These calculated values have been blurred a little, so none is exact

[approximate HSE06] monoclinic HfO2, C occupying one O site paired with a single La atom replacing Hf at nearest-neighbour distance: binding energy (attraction positive) for C_O(+1) + La_Hf(-1) → C_O–La_Hf(0) = 1.05 eV
[approximate HSE06] θ-Al2O3, complex of Mg substituting for Al and N substituting for O: binding energy (positive if they attract) (between neutral defects) = 1.4 eV
[approximate HSE06] zinc-blende AlAs (F-43m), Te-on-As substitution and O at a site normally held by As side by side: binding energy of the complex formed via O_As(+1) + Te_As(+1) → O_As–Te_As(+2) = -0.08 eV
[approximate HSE06] HfZrO4 (Pc), Al_Zr-F_O pair, an ordered alloy: binding energy for Al_Zr(-1) + F_O(0) → Al_Zr–F_O(-1) = 0.55 eV
[approximate HSE06] monoclinic ZrO2 (P21/c), Si_Zr substitution paired with Sr substituting for Zr (remark: the host may rearrange around Si_Zr–Sr_Zr(0); the host may rearrange around Sr_Zr(0)): binding energy, neutral complex from neutral partners = 1.63 eV
[approximate HSE06] In0.5Ga0.5As, with In and Ga in alternate (001) planes (the real alloy is mostly random), nearest-neighbor pair of substitutional Be on the Ga sublattice and substitutional Be on the Ga sublattice (remark: Be_Ga–Be_Ga(-2) can rearrange into a lower defect): binding energy (positive if they attract) (between neutral defects) = -0.43 eV
[approximate HSE06] crystalline InGaZnO4, with Ga and Zn ordered in rows, Li on the Zn sublattice as a nearest neighbour of a single Ga vacancy (remark: Li_Zn–v_Ga(-4) can rearrange into a lower defect; Li_Zn–v_Ga(-4) may not be converged; Li_Zn–v_Ga can rearrange into a lower defect; v_Ga can rearrange into a lower defect): binding energy (Fermi level at the conduction band's bottom) = -1.13 eV
[approximate HSE06] diamond cubic Si (Fd-3m), one C atom in place of a host Si atom adjacent to one Sn atom in place of a host Si atom: binding energy associated with C_Si(0) + Sn_Si(0) → C_Si–Sn_Si(0) = 0.66 eV
[approximate HSE06] β-Si3N4 (P63/m), Ti-on-Si substitution and an empty Si lattice site side by side (remark: the host may rearrange around Ti_Si–v_Si(-2); Ti_Si–v_Si can rearrange into a lower defect; v_Si can rearrange into a lower defect): pair binding energy (Ti_Si(0) + v_Si(-2) → Ti_Si–v_Si(-2)) = 0.28 eV
[approximate HSE06] germanium, nearest-neighbor pair of a Li interstitial and an In_Ge substitution: binding energy at E_F = the conduction band's bottom = 0.33 eV
[approximate HSE06] wurtzite GaN (P63mc), Zn replacing a Ga atom paired with a Ga vacancy (remark: Zn_Ga–v_Ga can rearrange into a lower defect): binding energy (positive if they attract) (Zn_Ga(-1) + v_Ga(-2) → Zn_Ga–v_Ga(-3)) = -0.51 eV
[approximate HSE06] α-quartz SiO2 (P3221), O monovacancy and an empty O lattice site on neighbouring sites: binding energy of the complex formed via v_O(0) + v_O(0) → v_O–v_O(0) = 0.13 eV